Machine-learning estimates:

crystal, space group, functional, enthalpy of formation [eV/atom]
intermetallic MgHfGa6, "P4/mmm, #123", ML-r²SCAN, -0.2
intermetallic Al2PdRh5Au2, "P4/mmm, #123", ML-r²SCAN, -0.3
HfW3N4 (hafnium tungsten nitride), "Pm-3m, #221", ML-r²SCAN, -0.3
BiMgSbS5, "C2/m, #12", ML-r²SCAN+rVV10, -0.6
NaPbPd6O8 (sodium lead palladium oxide), "Pm-3, #200", ML-r²SCAN, -0.8
Hg4IrBr (mercury iridium bromide), "P-1, #2", ML-r²SCAN, -0.1
Ti10AlGe5 (titanium aluminum germanide), "C2/m, #12", ML-r²SCAN, -0.6
intermetallic ZrPd2Al3, "P-3m1, #164", ML-r²SCAN, -0.8